# Output of a DFT surrogate for possibly hypothetical materials (not simulated directly)

When Imm2 Cu2GeTe3(121) on I4mm Pb2ZrTiO6(100) [perovskite (110)] is calculated with ML-r²SCAN+rVV10 with HSE06 band edges (remark: this method failed a lab check), the φ_Bn is 0.99 eV.
We ran an ML model of the study of adsorption in HSE06+D4 (starting from r²SCAN's structures) on a (101)-oriented BaDy2PdO5 surface (No. 127) and found that its ΔE_ads(CO) at the HSE06-D4 level is -2.06 eV.
When C2GeO6 (No. 136) is calculated with ML-HSE, the estimated energy band gap is 5.01 eV.
We ran an ML model of a learned potential on non-crystalline aluminum tantalum oxide (Al0.52Ta0.48O1.98) and found that its ρ_mass is 5.37 g/cc.
When LaTmS3 (No. 11) is calculated with ML-DD-r²SCANH with spin-orbit coupling (remark: 4f levels left out), the estimated energy band gap is 1.78 eV.
When a nitrogen dopant on a selenium site in ordered Cd0.5Zn0.5Se (No. 8) is calculated with ML-HSE (remark: further charges may be stable), the (0/−) CTL above the VBM is 0.06 eV.
When Re on a CdS (10-10) substrate is calculated with ML-r²SCAN, the areal energy density of the interface is 1.29 J/m².
When GdBiFe2O6 (Pmn21) is calculated with ML-HSE, the estimated energy band gap is 3.23 eV.